- Ba$_{15}$Sr$_{4}$Ti$_{5}$In$_{16}$ intermetallic in P6/mmm: ML-r2SCAN meta-GGA shear sound velocity 1.77 km s⁻¹
- In0.6875Ga0.3125As0.8125P0.1875/In0.75Ga0.25As0.875P0.125 on In0.375Ga0.625As(001): ML-HSE06 + spin-orbit coupling estimated band gap of In$_{0.6875}$Ga$_{0.3125}$As$_{0.8125}$P$_{0.1875}$ 0.69 eV
- hexagonal Zr(0001)/γ-Bi$_{2}$MoO$_{6}$(110) interface: ML-r2SCAN+rVV10 shortest nearest-neighbour distance across the interface 2.01 Å
- mercury aluminum sulfide (HgAl$_{2}$S$_{4}$) in Fd-3m: ML-r2SCAN shifted to the HSE06 gap estimated blueshift of the absorption onset from the bandgap 0.066 eV